# Values estimated by a neural network

* Cd$_2$Ba$_2$As$_3$ in C2/m, (010)-oriented surface: ML-r²SCAN ionisation energy 3.39 eV
* Cs$_3$S$_2$H in P2$_1$/c, (011)-oriented surface: ML-r2SCAN+rVV10 ionisation energy 2.60 eV
* ZrMnF$_6$ in Fm$\bar{3}$m, (111)-oriented surface: ML-r2SCAN+U ionisation energy 7.30 eV
* MgSe in Fm$\bar{3}$m, (331)-oriented surface: ML-r2SCAN+rVV10 ionisation energy 5.58 eV
* YTlS$_2$ in P6$_3$/mmc, (0001)-oriented surface: ML-r²SCAN ionisation energy 4.61 eV
* Ca$_3$GeO$_6$ in Cmc2$_1$, (110)-oriented surface: ML-r2SCAN+rVV10 ionisation energy 4.91 eV
* CoHPO$_3$·H$_2$O in Pmn2$_1$, (101)-oriented surface: ML-r²SCAN ionisation energy 5.47 eV
* Rb2Y2Ti3O10 in C2/c, (001) surface: ML-r2SCAN+U+rVV10 ionisation energy 3.48 eV
* Mg$_2$Ag$_6$Na$_4$As$_4$SeS$_{12}$ in I$\bar{4}$2m, (100)-oriented surface: ML-r²SCAN ionisation energy 5.08 eV
* tetragonal WMgSr$_2$O$_6$, (101)-oriented surface: ML-r²SCAN ionisation energy 4.58 eV
* Ca$_2$GeP$_2$ in Cmc2$_1$, (001)-oriented surface: ML-r2SCAN+rVV10 ionisation energy 3.74 eV
* MoZr$_2$O$_7$ in P1, (20$\bar{1}$)-oriented surface: ML-r²SCAN ionisation energy 7.51 eV